These calculated values have been blurred a little, so none is exact.

For an interstitial Br atom at the GaP-on-Si(001) interface (0.84×10¹⁴ atoms/cm²), approximate r²SCAN gives the segregation energy from bulk Si as 0.28 eV.
Result for a complex of a molybdenum-for-tungsten substitution and a hydrogen interstitial defect in tungstenite (WS2) (P6_3/mmc), approximate r²SCAN level, charge-state transition level (0/-) referenced to the VBM: 0.66 eV.
The charge-state transition level (+/0) referenced to the VBM for a lanthanum-for-hafnium substitution in HfSiO4 (I4_1/amd), according to approximate r²SCAN, is 0.1 eV.
We consider S_i diffusion in bulk 2H-WSe2 (P6_3/mmc, net charge 0), for which the approximate r²SCAN barrier to migration along the (0 0 1) plane is 0.7 eV.
If approximate HSE is used for a complex of an indium-for-tin substitution and a nitrogen-for-oxygen substitution in rutile SnO2, the resulting metastable charge-state transition level (3+/2+) under the CBM is 1.08 eV.
Method: approximate r²SCAN (VASP, relaxed, k points: 4); property: segregation energy ΔE_seg vs. bulk; structure: boron incorporated in the film on the silicon site surrounded by 7 titanium and 1 silicon atoms (site 8) in sample 1 of silicon contacted with amorphous Ti0.50Si0.50; value: about -0.9 eV.
System: Sb-doped a-Ti0.50Si0.50/Si contact sample 7 (dopant on Si site 3, layer 1, coordination: 4 Ti + 2 Si); functional: approximate r²SCAN (VASP, unrelaxed); change in electron Schottky barrier height: about -0.03 eV.
The predicted charge-state transition level (3-/4-) under the CBM for a complex of a carbon-for-oxygen substitution and a calcium-for-hafnium substitution in monoclinic HfO2 (P2_1/c), using approximate HSE, is 1.4 eV.
